Task: estimate the ML-r2SCAN with HSE06 band edges result for Ti3Cu4 on c-BN(001) (remark: this method failed a lab check).
Answer: Ec − EF at the interface 3.10 eV

Task: estimate the ML-r2SCAN with HSE06's shift result for amorphous P58Co15Si15Y12 oxide (remark: a learned potential made the glass; this method failed a lab check).
Answer: estimated Tauc optical gap 5.32 eV

Task: estimate the ML-r2SCAN meta-GGA result for SiO2/HfO2 (amorphous, oxide dipole layer with Rb/Na = 50/50) (remark: a learned potential made the glass; this method failed a lab check; the HfO2 is largely crystalline).
Answer: Vt shift -1.950 V

Task: estimate the ML-r2SCAN+D3 result for amorphous As0.15Sb0.33Se0.31S0.21 (remark: a learned potential made the glass).
Answer: ΔE_form -0.13 eV atom⁻¹

Task: estimate the ML-r2SCAN meta-GGA result for Hf4SbN3 in Pm-3m, no. 221.
Answer: room-temperature resistivity 39.7 μΩ-cm

Q: What does ML-r2SCAN meta-GGA give for Ni9IrGa2 in P4/mmm, no. 123?
A: The heat of formation is -0.16 eV atom⁻¹.

Task: estimate the ML-r2SCAN+rVV10 with HSE06 band edges result for Fm-3m SrS(100) on P63/mmc Sc2O2S(0001).
Answer: valence band offset ΔEv (positive if lower in Sc2O2S) 0.24 eV

Task: estimate the ML-r2SCAN+rVV10 result for Na20Sn3C18N4O10 in P-1, no. 2.
Answer: heat of formation -0.87 eV atom⁻¹

Q: What does ML-r2SCAN meta-GGA give for the (100) surface plane of TiAlGa3O8 in P1, no. 1?
A: The surface formation energy is 1.12 J m-2.

Q: What does ML-r2SCAN meta-GGA give for BaMg2Cu3Pt6O18 in P-1, no. 2 (remark: without LO-TO splitting)?
A: The top zone-centre optical mode is 679 cm⁻¹.

Task: estimate the ML-r2SCAN+rVV10 with HSE06 band edges result for Al(100)/BiOCl monolayer (remark: this method failed a lab check).
Answer: Ec − EF at the interface -0.20 eV

Q: What does ML-r2SCAN+rVV10 give for amorphous Sb0.45Se0.55 (remark: a learned potential made the glass)?
A: The gravimetric density is 5.29 g/cc.

Q: What does ML-r2SCAN+rVV10 give for the neutral point defect V_Se in AgGaSnSe4 in I-4, no. 82 (under selenium-rich conditions)?
A: The formation enthalpy is 1.78 eV.

Task: estimate the ML-r2SCAN with HSE06's shift result for amorphous Cr0.37Ge0.33Se0.3 (remark: a learned potential made the glass; this method failed a lab check).
Answer: estimated Tauc optical gap 1.56 eV

Task: estimate the ML-HSE06 + spin-orbit coupling result for AlAs/Ge0.5Si0.5 (substrate: Si0.75Ge0.25(001)) (remark: this method failed a lab check).
Answer: valence band offset ΔEv (positive if lower in Si0.5Ge0.5) -0.66 eV

Q: What does ML-r2SCAN0 give for KTlZn2(BO3)2 in P-1, no. 2?
A: The heat of formation is -2.05 eV atom⁻¹.